According to ML-r2SCAN+rVV10, Ca6Fe3Se6S2O9 in I-4, #82 has a volume of 17.4 Å³ per atom.